Machine-learning estimates, not calculations

cubic YN (100) grown on orthorhombic OsP₂ (010); surrogate r2SCAN+rVV10; ideal work of separation: 1.05 J/m2
monoclinic Sr₂Ru₃O₁₀ (10-1) grown on cubic AlP (100); surrogate r2SCAN+rVV10 (remark: this method failed a lab check: work of separation); ideal work of separation: 3.14 J/m2
Pm-3m Ti3InN(111) on Pm-3m HoHg(111); surrogate r2SCAN+rVV10; ideal work of separation: 2.73 J/m2
tetragonal Y₂BiO₂ (001) grown on cubic ZrIr₃ (110); surrogate r2SCAN+rVV10; ideal work of separation: 3.5 J/m2
cubic Rh (100) grown on rhombohedral RbYS₂ (0001); surrogate r2SCAN+rVV10 (remark: this method failed a lab check: work of separation); ideal work of separation: 0.39 J/m2
Ba (110)/B₂O₃ (01−11) interface; surrogate r2SCAN+rVV10 (remark: this method failed a lab check: a work of adhesion's change between two substrates); ideal work of separation: 0.74 J/m2
cubic PbS (100) grown on cubic C (111); surrogate r2SCAN+rVV10; ideal work of separation: 2.46 J/m2
hexagonal BaAg₅ (10-10) grown on cubic CdO (100); surrogate r2SCAN+rVV10 (remark: this method failed a lab check: work of separation); ideal work of separation: 1.26 J/m2